# A fitted model's guesses for materials that may not exist

With ML-DFT (r2SCAN), we obtain for Ag$_3$Sn deposited on CdS(0001) an interfacial energy of 0.43 J/m^2. Calculations on a v$_{\mathrm{As}}^{×}$ center in Zn$_2$SiAs$_3$ [Imm2] (at the As-rich extreme) with ML-DFT (r2SCAN) yield a formation energy E$_f$ of 1.37 eV. Calculations on ScAu on Ga2AsP(110) with ML-r2SCAN with HSE06 band edges (remark: this method failed a lab check) yield a Schottky barrier height for electrons of 0.89 eV. With ML-DFT (r2SCAN), we obtain for Nb$_2$AlC deposited on c-BN(110) an interfacial energy of 2.76 J/m^2. With ML-r2SCAN+rVV10, we obtain for 2L-ZrTeSe (remark: this method failed a lab check) an energy per unit area required to separate the layers of 0.295 J/m^2. With ML-r2SCAN+rVV10, we obtain for single-layer antimonene supported on Co(0001) an unrelaxed work of separation W$_{sep}$ of 1.45 J/m^2. With an ML model of a dielectric-dependent hybrid+SOC, we obtain for K$_{0.5}$Na$_{0.5}$TaO$_3$/SrZr$_{0.5}$Sn$_{0.5}$O$_3$, (001) orientation, at the in-plane lattice constant of SrTiO$_3$ (remark: this method failed a lab check) a CBM of the second layer relative to the first layer of 2.61 eV. Calculations on amorphous Ti-doped SiO$_2$ (20 cation % Ti) with ML-DFT (r2SCAN) (remark: a learned potential made the glass) yield a formation energy per atom (ΔE$_f$) of -2.94 eV per atom. With ML-r2SCAN+rVV10, quasi-harmonic to first order, we obtain for ordered Al$_{0.875}$Ga$_{0.125}$As [I4/mcm] a r²SCAN orientation-averaged coefficient of linear thermal expansion at 300 K of 4.8 ppm/°C. With ML-r2SCAN+rVV10 with HSE06 band edges, we obtain for single-layer α-In$_2$Se$_3$ (tetrahedral In down) supported on Mg(0001) (remark: this method failed a lab check) a Schottky barrier height for electrons of 0.07 eV. With ML-r2SCAN+U, we obtain for MnSi2WO8 [P21/c] a rigidity modulus of 49 GPa. With ML-r2SCAN+rVV10 with HSE06 band edges, we obtain for single-layer MoSSe (S side down) supported on Sb(0001) (remark: this method failed a lab check) a Schottky barrier height for electrons of 0.13 eV. With ML-r2SCAN with HSE06 band edges, we obtain for an Ag$_{\mathrm{Pb}}$ center in Ag$_2$BePbS$_4$ [I$\bar{4}$] (remark: further charges may be stable) a transition level ε(−/0) measured from the VBM of 0.72 eV. With ML-r2SCAN+rVV10, we obtain for Au$_5$Co [P$\bar{6}$2m] a predicted band gap of 0.00 eV. Calculations on 2L-LuAgP$_2$Se$_6$ with ML-r2SCAN+rVV10 (remark: this method failed a lab check) yield an energy per unit area required to separate the layers of 0.256 J/m^2. Calculations on rhombohedral Ga$_2$O$_3$(01$\bar{1}$2)/rhombohedral BaTiO$_3$(11$\bar{2}$0) with ML-r2SCAN+rVV10 with HSE06 band edges yield a VBM of the film relative to the substrate of -0.33 eV. With ML-DFT (r2SCAN), we obtain for Mg as a dilute alloying solute in Zr [P6$_3$/mmc] a solution enthalpy referenced to the pure solute element of 0.23 eV. Calculations on BaSeO$_3$ [R3m] with ML-DFT (r2SCAN) yield a high-frequency relative permittivity of 3.53. Calculations on Bi diffusion via vacancies in dysprosium tin bismuth oxide (DySn2BiO7) [P63/m] (ion charge: 3, path: the easiest) with ML-r2SCAN on a learned potential's paths yield a diffusion energy barrier of 2.79 eV. With ML-DFT (r2SCAN), we obtain for Ba$_2$AlZn$_3$Cu$_{15}$Ni$_3$ [P2$_1$/m] a formation enthalpy of -0.06 eV per atom. Calculations on a v$_{\mathrm{Hf}}$ center in HfGe$_2$Cl$_2$O$_5$ [P2/c] with ML-hybrid DFT (HSE06) (remark: further charges may be stable) yield a transition level ε(0/+) measured from the VBM of 1.31 eV. With ML-r2SCAN+rVV10, we obtain for C6H5Na2ClO5S [P21/c] an electron effective mass of 5.8 m_0. Calculations on Cmce KO(110) on P-3m1 Ge2Sb2Te5(0001) with ML-r2SCAN+rVV10 with HSE06 band edges yield a VBM of the film relative to the substrate of -0.63 eV. With ML-DFT (r2SCAN), we obtain for a-La-W-O (cation ratio La:W = 96:4) (remark: a learned potential made the glass) a static relative permittivity ε$_r$ of 26.6.